# Predictions of a model fitted to DFT for known or invented materials (not simulated directly)

* a-Si0.8P0.2O2.1/Si3Ge heterojunction: ML-r2SCAN with hybrid band edges (remark: a learned potential made the glass; this method failed a lab check) ΔE_c (Si0.8P0.2O2.1 minus Si3Ge) 3.5 eV
* TlCaScBr6 in Imm2: an ML model of an optimally tuned hybrid with spin-orbit coupling predicted energy band gap 5.2 eV
* Y2IrSi3 in P63/mmc, (10-11) slab: ML-r²SCAN vacuum work function 3.6 eV
* Si/SiGe (Ge content 53.125%), pseudomorphic on Si0.375Ge0.625(001): ML-HSE06 + SOC (remark: this method failed a lab check) valence band offset of Si with respect to Si0.46875Ge0.53125 -0.3 eV
* amorphous B78C18H4 (mass density 1.956 g cm⁻³): ML-r2SCAN+rVV10 (remark: a learned potential made the glass) Young's modulus 228 GPa
* amorphous 67.5In2O3–24.6ZnO–7.9Ga2O3 (mol%): ML-r²SCAN (remark: a learned potential made the glass) static dielectric constant ε_0 15
* Pt4BiTe5 in C2/m: ML-HSE06 predicted energy band gap 0.0 eV
* amorphous Ag29Ge26In18Se27: ML-r2SCAN+rVV10 (remark: a learned potential made the glass) Young's modulus 44 GPa
* Tc3Mg/a-ZrO2 interface: ML-r²SCAN (remark: a learned potential made the glass) work of separation W_sep without relaxation 2.6 J/m^2
* ZrC on BeTe(110): ML-r2SCAN with HSE06 band edges (remark: this method failed a lab check) n-type Schottky barrier height 1.4 eV
* SrGa2Sn3 in P6522: ML-r²SCAN shear elastic modulus 18 GPa
* amorphous Si0.47Al0.34Y0.19O0.941N0.529: ML-HSE06 (remark: a learned potential made the glass) predicted band gap E_g including band-tail states 4.4 eV
* Y3Ni6Ga2 in Im-3m, gallium–nickel anti-site defect pair, charge: 0: ML-r²SCAN formation energy of a close antisite pair 1.0 eV
* Ni2B deposited on CdZnTe2 (110): ML-r²SCAN interfacial energy 1.4 J/m^2
* Hg3SrCa2Se6 in P2/m, at 300 K: ML-r2SCAN+rVV10 isotope-pure lattice thermal conductivity (LTC) 0.9 W m-1 K-1
* AlZn16FeAg in I-4m2: ML-r²SCAN intrinsic resistivity at 300 K 21 μΩ-cm
* a-Ge2Sc2O7/monolayer MoS2 heterojunction: ML-r2SCAN with hybrid band edges (remark: a learned potential made the glass; this method failed a lab check) ΔE_c (Ge2Sc2O7 minus MoS2) 1.6 eV
* amorphous As39Sb13Ga9S39: an ML model of a learned potential density ρ 4.0 g/cm3
* amorphous Si51Y41Al8 oxide: ML-r²SCAN (remark: a learned potential made the glass) predicted band gap E_g including band-tail states 4.7 eV
* Sr3Zr4Al6Ni3 in P-3m1: ML-r²SCAN B_0 66 GPa
* Au (111)/Sc4C3 (110) interface: ML-r2SCAN+rVV10 with HSE06 band edges (remark: this method failed a lab check) n-type Schottky barrier height 1.0 eV
* Mg (0001) in contact with Ta2O5 (110): ML-r2SCAN+rVV10 with HSE06 band edges n-type Schottky barrier height 0.7 eV
* LaNi2 (110) grown on YBO3 (100), lattice match 2: ML-r2SCAN+rVV10 (remark: this method failed a lab check) work of separation 1.7 J/m^2
* Sr2Sc3AlSi2Ge4Ir4 in Immm: ML-r2SCAN, quasi-harmonic to first order average linear CTE at 300 K (r2SCAN) 10 ×10⁻⁶ K⁻¹
* I in Rh at 400 K: ML-r²SCAN Gibbs free energy of grain boundary segregation -1.4 eV
* ZnSiAs2 (100) grown on hexagonal GaN (10-10): ML-r2SCAN+rVV10 (remark: this method failed a lab check) work of separation 1.3 J/m^2
* La5Re3Ni4Bi6O34 in P63mc: ML-r2SCAN+U hole effective mass m_h* 9 m0
* TlMgInBr6 in P312: ML-r2SCAN+rVV10 E_f -1.2 eV per atom
* monolayer WSSe (S side down) on Ta(100): ML-r2SCAN+rVV10 with HSE06 band edges (remark: this method failed a lab check) n-type Schottky barrier height 0.7 eV
* amorphous Si59Al23Na18 oxynitride with 42% N: ML-r²SCAN (remark: a learned potential made the glass) static dielectric constant ε_0 7.3
* Ti3Sr2 in I4/mmm, interstitial titanium diffusion, path: the easiest: ML-r2SCAN on a learned potential's paths diffusion energy barrier 0.5 eV
* MgSc5O8 in F-43m: ML-r2SCAN+rVV10 predicted energy band gap 0.0 eV